| Formula | Space group | Theory | Result |
|---|---|---|---|
| hexagonal La2ZnS4 | P63 | ML-DFT-r2SCAN | shear modulus 29.4 GPa |
| (10-14)-oriented rhombohedral NbTi12Li7O30 surface | R3 | ML-DFT-r2SCAN | E_surf 1.02 J m⁻² |